Crystal  Space group  Method  Remark  Result
hafnium molybdenum oxide (HfMoO5)  P4/n  ML-r²SCANh  -  static dielectric constant 14.8
amorphous As84Ta16 oxide  -  ML-r²SCAN  a learned potential made the glass  predicted gap with tail states 3.31 eV